Output of a DFT surrogate for real and hypothetical materials (not first-principles results):

According to ML-r²SCAN+rVV10, 1L-ZrS3 in contact with Mg (0001) has an unrelaxed work of adhesion of 2.63 J/m2.
According to ML-r²SCAN, amorphous P62B25Zr13 (remark: a learned potential made the glass) has a density of 4.04 g/cm³.
According to ML-r²SCAN, the (3 0 -1) surface plane of monoclinic gallium titanium tin oxide (Ga24TiSn5O48) (#10) has a VBM depth below vacuum of 7.55 eV.
According to ML-r²SCAN+rVV10 with HSE06 band edges, tetragonal Zr3GeO8 (001) with a pyrite-type CuS2 (100) overlayer, lattice match 2 (remark: this method failed a lab check) has a Schottky barrier height for electrons of 2.56 eV.
According to ML-r²SCAN+rVV10 with HSE06 band edges, the interface between Cu (111) and Li2O (111) has a Schottky barrier height for electrons of 5.14 eV.
At the ML-HSE06 level, the (01-12) surface plane of rhombohedral Ca3(BO3)2 (#167) (from the bulk band edges) shows a VBM depth below vacuum of 6.58 eV.
At the ML-r²SCAN level, Mg3CdSb8 (R32) shows a m_h of 0.56 m₀.
According to ML-HSE06, rhombohedral strontium calcium tin sulfide (Sr2CaSnS4) (#146) has an ε_∞ of 5.77.
At the ML-HSE06 with spin–orbit coupling level, the SiGe (Ge content 25%)/SiGe (Ge content 12.5%) heterojunction, pseudomorphic on Si0.5Ge0.5(001) (remark: this method failed a lab check) shows a conduction band lineup (Si0.875Ge0.125 measured from Si0.75Ge0.25) of -0.11 eV.
According to ML-r²SCAN, the (0001) surface plane of rhombohedral intermetallic Pt8In (#166) has an electron work function of 5.32 eV.
According to ML-r²SCAN, orthorhombic La2YZr11Sc2Al4Ga4 (#63) has an E_form of -0.42 eV atom⁻¹.
At the ML-HSE06 level, the (0 1 1) surface plane of triclinic CuCd2(PO4)2 (#2) (from the bulk band edges) shows a VBM depth below vacuum of 7.38 eV.
According to ML-r²SCAN, the (10-10) surface plane of hexagonal intermetallic PdGa (#194) has an electron work function of 4.36 eV.
According to ML-HSE06 with spin–orbit coupling, the ZnCdSe (Zn content 37.5%)/InAsP (P content 87.5%) heterojunction, pseudomorphic on InP(001) (remark: this method failed a lab check) has a conduction band lineup (InAs0.125P0.875 measured from Zn0.375Cd0.625Se) of 0.06 eV.
At the ML-r²SCAN level, the (1 0 0) surface plane of tetragonal scandium titanium zinc nitride (ScTi2ZnN) (#123) shows an electron work function of 3.51 eV.
At the ML-r²SCAN level, trigonal intermetallic Y6MgZn2 (#156) shows a plasma energy of 1.50 eV.
According to ML-r²SCAN, a neutral O monovacancy in rhombohedral PaSbO5 (#160) (O-rich limit) has an E_form of 3.08 eV.
At the ML-r²SCAN level, monoclinic potassium aluminum silver sulfide (K7AlAg7S8) (#12) shows a predicted band gap of 0.00 eV.
According to ML-HSE06, triclinic Ag16CuIn15Al24Se8 (#1) has a predicted band gap of 0.00 eV.
According to ML-r²SCAN, the PtSn/BeTe (110) interface has an interfacial energy per unit area (γ_int) of 0.98 J/m2.
At the ML-r²SCAN+rVV10 with HSE06 band edges level, the rhombohedral Bi2Te3 (0001)/cubic KMnF3 (100) heterojunction shows a valence band lineup (Bi2Te3 measured from KMnF3) of 0.58 eV.
At the ML model of a dielectric-dependent hybrid with spin–orbit coupling level, the β-(Al0.375Ga0.625)2O3/β-(In0.125Ga0.875)2O3 heterojunction, pseudomorphic on β-Al0.75Ga1.25O3(001) (remark: this method failed a lab check) shows a conduction band lineup (β-In0.25Ga1.75O3 measured from β-Al0.75Ga1.25O3) of -0.89 eV.
According to ML-r²SCAN with HSE06 band edges, a Gd antisite on the Y site in monoclinic gadolinium yttrium gallium oxide (Gd24YGa7O48) (#8) (Δμ at the growth limit of lowest defect ΔH_f) (remark: further charges may be stable) has an E_form (E_F at midgap) of -0.34 eV.
At the ML-r²SCAN level, Eu on O-terminated diamond(001) shows an interfacial energy per unit area (γ_int) of -5.27 J/m2.